Estimates only: a machine-learned model predicted what each named method would give, and no value below is a calculation or measurement. Some random noise has been added.

At the ML-r2SCAN+rVV10 level, the film-substrate work of separation (including relaxation, with the impurity remaining on the surface where it is more stable) for the Rh(111)-on-LiF(110) (rock salt structure) interface carrying 3.8 atoms of H per square nanometre (remark: this method failed a lab check: a work of adhesion's change between two substrates) is 0.8 J/m².
Applied to a defect pair in germanium with Be at a site normally held by Ge next to an extra B atom between lattice sites, ML-HSE06 gives the binding energy (separated minus paired, all defects neutral) as about 2.03 eV.
The ML-HSE06 result for the binding energy (cost of moving the two defects far apart, all species neutral) of Br substituting for O and As occupying one O site in adjacent positions in the β-Ga2O3 lattice is about 0.6 eV.
Note that the ML-HSE06 pair dissociation energy (energy needed to split the neutral pair into isolated neutral defects) for Ge (Fd-3m) with the vanadium-on-Ge substitution sitting right next to an extra Cu atom between lattice sites is 1.7 eV.
According to ML-r2SCAN+rVV10, the relaxed separation work (lower of the values for leaving the impurity on the film or on the substrate) for the Ru(0001)/baryte-type BaSO4(100) stack with Mg at an areal density of 13.0 nm^-2 between the layers (remark: this method failed a lab check: a work of adhesion's change between two substrates) equals 0.7 J/m².
Evaluating the segregation energy (dopant energy at the best interface site minus that inside the semiconductor) for an extra Zr atom between lattice sites in the interfacial region of CoSi/Ge(001) (remark: an idealized interface) with ML-r2SCAN gives -3.4 eV.
System: Sn(100) on HfGeO4(001) (scheelite structure) with O at a dose of 1.3e15 cm^-2 where the two meet (remark: not checked against measurements); functional: ML-r2SCAN; relaxed film-substrate work of separation: 0.6 J/m2.
The value we adopt for the ML-r2SCAN separation energy per unit area (after relaxation, impurity kept on the side that minimizes the energy) of Cr(110) deposited over Mn at a dose of 1.3e15 cm^-2 on N-ended TaN(0001) (tungsten carbide structure) (remark: not checked against measurements) is 4.5 J/m².
Checked the ML-HSE06 defect-pair binding energy (all species neutral, positive for attraction) for a single F atom replacing Te as a nearest neighbour of Cl at a site normally held by Te in ZnTe and got 0.1 eV.
If ML-HSE06 is used for the 1NN complex of substitutional H on the S site with the N_i defect in ZnS (remark: all defects neutral), the resulting defect-pair binding energy is about 3.8 eV.
ML-r2SCAN puts the interfacial dopant segregation energy for C occupying one Si site at the Zn/Si(111) interface (remark: an idealized interface) at about -0.20 eV.
Entry for a vacancy decorated with two Sn and two Te on adjacent substitutional sites in Ge (Fd-3m) (remark: all defects neutral): ML-HSE06 overall binding energy = 5.5 eV.
The ML-HSE06 functional places the neutral complex binding energy for a single Cu interstitial next to one N atom in place of a host O atom in tetragonal SrTiO3 at 3.2 eV.
Next is the CuAu(101)-on-YOF(0001) (rhombohedral oxyfluoride structure) interface carrying H impurities at 1.3e15 cm⁻² (remark: not checked against measurements), where ML-r2SCAN puts the work of separation at 0.1 J/m2.
